ML-HSE gives the (1-12) surface of Li2Ca2Ge5O13 (space group P-1) (from the bulk band edges) an ionization energy of 8.33 eV.
ML-HSE gives the CsAuBr4(101) surface (space group C2/c) (from the bulk band edges) an ionization energy of 7.25 eV.
ML-HSE predicts that the As2Se2S(10-14) surface (space group R-3m) (from the bulk band edges) has an ionization energy of 5.26 eV.
ML-r²SCAN predicts that the InAl2N3(10-10) surface (space group P6_1) (from the bulk band edges) has an ionization energy of 5.72 eV.